At the ML-r2SCAN meta-GGA level, Ag2ZrO3F14 (Pnnm, no. 58) shows a density of 3.53 g/cm³. According to ML-r2SCANh, FeCu3Rb4O8 (P2/m, no. 10) has a density of 4.48 g/cm³. According to ML-r2SCAN meta-GGA, Au4Rh3Sn7Cu2La4 (F-43m, no. 216) has a density of 9.7 g/cm³. According to ML-r2SCAN+rVV10, In8P4HCl8 (R3m, no. 160) has a density of 3.98 g/cm³. At the ML-r2SCAN+U level, Ti2GdO5 (Pbam, no. 55) shows a density of 5.72 g/cm³. According to ML-r2SCAN meta-GGA, ZrMo2C3 (P63/mmc) has a density of 8.02 g/cm³. At the ML-r2SCAN+rVV10 level, KH2SeI (Pmma, no. 51) shows a density of 2.94 g/cm³. According to ML-r2SCAN+rVV10, Hg3(CO3)(SeO3)(OH)2 (Pnma, no. 62) has a density of 6.97 g/cm³.